Values estimated by a neural network for materials that may not exist (not first-principles results).

a-Te75Se16As6Ge3 by ML-r2SCAN+D3 (remark: a learned potential made the glass) -> formation energy 0.09 eV per atom
a-Ga40S29Se19Si12 by ML-r2SCAN+D3 (remark: a learned potential made the glass) -> formation energy -0.51 eV per atom